Machine-learning estimates, not calculations

Cc Cu2GeSe3(010) on Cmc21 HfGeTe4(010) / ML-estimated r²SCAN+rVV10 / separation work 0.3 J/m2
Pnma Pd3B(110)/I4_1md NbAs(001) interface / ML-estimated r²SCAN+rVV10 / separation work 4.1 J/m2
Tl(0001)/LaInO3(001) / ML-estimated r²SCAN+rVV10 (remark: this method failed a lab check: a work of adhesion's change between two substrates) / ideal work of separation (W_sep) 0.7 J/m2
P6_3/mmc Mo2GaC(0001)/I4_1/amd YSi2(001) interface / ML-estimated r²SCAN+rVV10 / separation work 4.3 J/m2
I4/m Nb5Te4(100)/F-43m ScNiSb(110) interface / ML-estimated r²SCAN+rVV10 (remark: this method failed a lab check: work of separation) / separation work 1.3 J/m2
Fm-3m ScS(100)/P-31c Ti3O(10-11) interface / ML-estimated r²SCAN+rVV10 / separation work 1.8 J/m2
Fm-3m CoSi2(110)/Pbcm PbO(100) interface / ML-estimated r²SCAN+rVV10 (remark: this method failed a lab check: work of separation) / separation work 0.5 J/m2
Pm-3m ScAl3(111)/Pn-3m Cu2O(111) interface / ML-estimated r²SCAN+rVV10 (remark: this method failed a lab check: work of separation) / separation work 3.8 J/m2
Pm-3m YPt3(100)/P6_3/mcm Sc5Si3(0001) interface / ML-estimated r²SCAN+rVV10 / separation work 4.7 J/m2
Fm-3m Ir(111)/Pnma Cr3C2(001) interface / ML-estimated r²SCAN+rVV10 / separation work 5.4 J/m2
Pnma YScO3(100)/Ia-3 La2O3(110) interface / ML-estimated r²SCAN+rVV10 / separation work 1.6 J/m2
I4/mmm WSi2(110)/Fm-3m Ir(111) interface / ML-estimated r²SCAN+rVV10 / separation work 5.4 J/m2
Pm-3m LaMg(110) on Pnma YScO3(001) / ML-estimated r²SCAN+rVV10 (remark: this method failed a lab check: work of separation) / separation work 1.9 J/m2
Ca(001)/rock salt-type TaN(001) / ML-estimated r²SCAN+rVV10 (remark: this method has passed no lab check, and failed one on pairs that react) / ideal work of separation (W_sep) 1.5 J/m2
P63/mmc BN(0001) on C2/c LaNbO4(110) / ML-estimated r²SCAN+rVV10 / separation work 0.4 J/m2
Im-3m W(100) on P-6m2 TaN(10-10) / ML-estimated r²SCAN+rVV10 / separation work 3.8 J/m2
Fm-3m Co(110)/I-42m Cu2CdSiTe4(110) interface / ML-estimated r²SCAN+rVV10 (remark: this method failed a lab check: work of separation) / separation work 1.9 J/m2
P4/nmm HfSiS(001)/R-3 MgTiO3(10-14) interface / ML-estimated r²SCAN+rVV10 (remark: this method failed a lab check: work of separation) / separation work 0.4 J/m2
Pnma Sr2Si(001) on R-3c AlF3(10-11) / ML-estimated r²SCAN+rVV10 / separation work 1.4 J/m2
Pm-3m TlBr(110)/Fm-3m GeTe(100) interface / ML-estimated r²SCAN+rVV10 / separation work 0.3 J/m2
Im-3m Ta(100)/P-1 HfZrO4(001) [baddeleyite (001)] interface / ML-estimated r²SCAN+rVV10 (remark: this method failed a lab check: work of separation) / separation work 2.4 J/m2
P-6m2 TaN(10-11)/I4/mcm Ta2Ni(110) interface / ML-estimated r²SCAN+rVV10 / separation work 4.7 J/m2
P42/mnm MoO2(100) on Immm Li2PdO2(001) / ML-estimated r²SCAN+rVV10 (remark: this method failed a lab check: work of separation) / separation work 0.6 J/m2
Pm-3m CsCl(110)/I4/mmm Ba2HfS4(001) interface / ML-estimated r²SCAN+rVV10 / separation work 0.3 J/m2